Predictions of a model fitted to DFT (not calculations).

crystal, space group, method, reflectance below the gap
K3Rb3CuSnGeO8, P2_1/c, ML-r2SCAN and HSE06, 0.0613
Ag2Al2TeSe3, C2, ML-DFT (r2SCAN), 0.191
BaGaInSe4, P4/nbm, ML-hybrid DFT (HSE06), 0.161
Gd2MnCrO6, Fmmm, ML-hybrid DFT (HSE06), 0.146
C2H5NaN3O3PS2, P-1, ML-hybrid DFT (HSE06), 0.0624
Ca3MgSc2Te7, P-1, ML-DFT (r2SCAN), 0.223
Sr15Mn7Ni2O25, Pm, ML-hybrid DFT (HSE06), 0.120
Na3VO3S, P2_1/m, ML-hybrid DFT (HSE06), 0.070
SrPF7, P2_1/m, ML-DFT (r2SCAN), 0.0318
Sr2Ti4O9F2, C2/m, ML-hybrid DFT (HSE06), 0.116
MgCdTe2, Pnma, ML-hybrid DFT (HSE06), 0.174
NaTbS2, Fd-3m, ML-hybrid DFT (HSE06), 0.136
CaCr3(CO3)4, C2/m, ML-r2SCAN+U and HSE06, 0.077
AuCuIn2S4, I-42m, ML-DFT (r2SCAN), 0.265
Ca2Sc3TlSb4S13, C2/c, ML-hybrid DFT (HSE06), 0.214
KMg2Co3O8, R3m, ML-hybrid DFT (HSE06), 0.151
RaIrTeO6, P312, ML-hybrid DFT (HSE06), 0.108
Y2Mn(SO4)2(TeO3)2, P-1, ML-hybrid DFT (HSE06), 0.077
Gd2Hf4O11, C2/c, ML-hybrid DFT (HSE06), 0.112
MnCrAsO6, P4_2nm, ML-hybrid DFT (HSE06), 0.169
LaO(OH), R3m, ML-hybrid DFT (HSE06), 0.083
Si2Te3S, Cm, ML-hybrid DFT (HSE06), 0.172
HgIn2Te4, P-42m, ML-hybrid DFT (HSE06), 0.255
Al2GaSnIrO7, P-1, ML-DFT (r2SCAN), 0.135